Estimates from a network trained on simulations for known or invented materials (not calculations):

Task: estimate the ML-r2SCAN+rVV10 result for RuAlSb6 (Pn-3).
Answer: cohesive energy 3.50 eV/atom

Task: estimate the ML-r2SCAN result for MnV2B6 (P-3).
Answer: magnetisation 0.006 T